ML estimates (not first-principles results):

Calculations on CuMgCdInSe4 (I-4) with ML-r²SCAN+rVV10 yield a hole mass of 1.11 m_e.
With ML-r2SCAN, we obtain for the (1 1 0) surface of cesium fluoride (Fm3̄m) a surface energy of 0.22 J/m2.